Approximate values from a learned model

When a neutral W vacancy in WV3 in P63/mmc (W-rich) is calculated with ML-r2SCAN meta-GGA, the formation energy E_f is 3.79 eV.
We ran ML-r2SCAN meta-GGA on the Vac_O^{0} defect in orthorhombic MgNOSc in Pca21, No. 29 (O-rich growth conditions) and found that its formation energy E_f is 6.83 eV.
When the Vac_N^{0} defect in monoclinic Hf2N4NbTi in Cm, No. 8 (N-rich growth conditions) is calculated with ML-r2SCAN meta-GGA, the formation energy E_f is 2.70 eV.
We ran ML-r2SCAN meta-GGA on the Vac_Ta^{0} defect in cubic Ir3Ta in Pm-3m, No. 221 (Ta-rich growth conditions) and found that its formation energy E_f is 5.03 eV.
When the Vac_O^{0} defect in monoclinic Bi7Li6O27Sc7Se in P21/c, No. 14 (O-rich growth conditions) is calculated with ML-r2SCAN meta-GGA, the formation energy E_f is 1.74 eV.
We ran ML-r2SCAN+rVV10 on the Vac_Na^{0} defect in hexagonal NaNbTe2 in P-6m2, No. 187 (Na-rich growth conditions) and found that its formation energy E_f is 1.24 eV.
We ran ML-r2SCAN meta-GGA on the Vac_Mo^{0} defect in rhombohedral Mo6Zn7 in R-3m, No. 166 (Mo-rich growth conditions) and found that its formation energy E_f is 1.89 eV.
We ran ML-r2SCAN meta-GGA on a neutral Hf vacancy in HfFe6Ga6 in Immm (Hf-rich) and found that its formation energy E_f is 3.07 eV.
We ran ML-r2SCAN meta-GGA on the Vac_Y^{0} defect in hexagonal B2Rh3Y in P6/mmm, No. 191 (Y-rich growth conditions) and found that its formation energy E_f is 3.34 eV.
We ran ML-r2SCAN meta-GGA on the Vac_O^{0} defect in rhombohedral O17Ra3SnW2Zn6 in R3, No. 146 (O-rich growth conditions) and found that its formation energy E_f is 3.87 eV.
We ran ML-r2SCAN meta-GGA on a neutral Si vacancy in Mn3Si2Ru in P-6m2 (Si-rich) and found that its formation energy E_f is 2.07 eV.
When a neutral Ga vacancy in TaGa2 in C2/m (Ga-rich) is calculated with ML-r2SCAN+rVV10, the formation energy E_f is 1.29 eV.